Surrogate-model predictions (not first-principles results).

ML-r2SCAN+rVV10 run on amorphous Si59Al34B7 oxynitride with 22% N (remark: a learned potential made the glass) finished: energy of formation ΔE_f = -2.5 eV/atom
ML-r2SCAN+rVV10 run on amorphous hafnium silicon aluminum oxynitride (Si/(Hf+Si+Al) = 0.1, Al/(Hf+Si+Al) = 0.09, N/(N+O) = 0.5) (remark: a learned potential made the glass) finished: energy of formation ΔE_f = -2.6 eV/atom
ML-r2SCAN+rVV10 run on amorphous N40Si39H21 at 2.284 g/cm³ (remark: a learned potential made the glass) finished: energy of formation ΔE_f = -0.7 eV/atom
ML-r2SCAN+rVV10 run on a-Ge0.2Te0.44S0.36 (remark: a learned potential made the glass) finished: energy of formation ΔE_f = -0.1 eV/atom
ML-r2SCAN+rVV10 run on a-Ge0.56Se0.04S0.4 (remark: a learned potential made the glass) finished: energy of formation ΔE_f = -0.1 eV/atom
ML-r2SCAN+rVV10 run on a-Zr0.67C0.1H0.23 (2.279 g/cm3) (remark: a learned potential made the glass) finished: energy of formation ΔE_f = -0.2 eV/atom
ML-r2SCAN+rVV10 run on a-Ta0.67Pb0.33O2 (remark: a learned potential made the glass) finished: energy of formation ΔE_f = -2.7 eV/atom
ML-r2SCAN run on Ta0.86Mo0.1Ni0.04 amorphous alloy (remark: a learned potential made the glass) finished: energy of formation ΔE_f = 0.2 eV/atom
ML-r2SCAN+rVV10 run on amorphous silicon calcium oxynitride (Ca/(Si+Ca) = 0.49, N/(N+O) = 0.32) (remark: a learned potential made the glass) finished: energy of formation ΔE_f = -2.6 eV/atom
ML-r2SCAN run on Co0.52Nb0.21Si0.27 amorphous alloy (remark: a learned potential made the glass) finished: energy of formation ΔE_f = -0.2 eV/atom
ML-r2SCAN+rVV10 run on a-Ge0.37As0.48S0.15 (remark: a learned potential made the glass) finished: energy of formation ΔE_f = 0.0 eV/atom
ML-r2SCAN+rVV10 run on amorphous bismuth gallium oxynitride (Ga/(Bi+Ga) = 0.31, N/(N+O) = 0.5) (remark: a learned potential made the glass) finished: energy of formation ΔE_f = -0.8 eV/atom
ML-r2SCAN run on W0.57Al0.13B0.3 amorphous alloy (remark: a learned potential made the glass) finished: energy of formation ΔE_f = 0.1 eV/atom
ML-r2SCAN+rVV10 run on a-Ge0.26Se0.35S0.39 (remark: a learned potential made the glass) finished: energy of formation ΔE_f = -0.2 eV/atom
ML-r2SCAN run on amorphous Fe46Co29Hf15Zr10 (remark: a learned potential made the glass) finished: energy of formation ΔE_f = 0.0 eV/atom
ML-r2SCAN+rVV10 run on a-Al0.91Ti0.09O1.54 (remark: a learned potential made the glass) finished: energy of formation ΔE_f = -3.2 eV/atom
ML-r2SCAN+rVV10 run on a-K0.59Sr0.26Hf0.15O0.85 (remark: a learned potential made the glass) finished: energy of formation ΔE_f = -2.5 eV/atom
ML-r2SCAN+rVV10 run on a-Al0.34La0.26Ti0.23Sc0.17O1.61 (remark: a learned potential made the glass) finished: energy of formation ΔE_f = -3.5 eV/atom
ML-r2SCAN+rVV10 run on amorphous tungsten boron hafnium oxynitride (B/(W+B+Hf) = 0.37, Hf/(W+B+Hf) = 0.07, N/(N+O) = 0.38) (remark: a learned potential made the glass) finished: energy of formation ΔE_f = -1.8 eV/atom
ML-r2SCAN+rVV10 run on amorphous Ge80Zn14Al6 oxide (remark: a learned potential made the glass) finished: energy of formation ΔE_f = -1.8 eV/atom
ML-r2SCAN run on a-W0.22Ta0.2P0.12N0.46 (remark: a learned potential made the glass) finished: energy of formation ΔE_f = -0.5 eV/atom
ML-r2SCAN+rVV10 run on a-Ti0.42Se0.58 (remark: a learned potential made the glass) finished: energy of formation ΔE_f = -1.1 eV/atom
ML-r2SCAN+rVV10 run on a-Ti0.4Hf0.36La0.24O1.88 (remark: a learned potential made the glass) finished: energy of formation ΔE_f = -3.6 eV/atom
ML-r2SCAN run on Co0.5Nb0.24Ge0.11P0.15 amorphous alloy (remark: a learned potential made the glass) finished: energy of formation ΔE_f = -0.3 eV/atom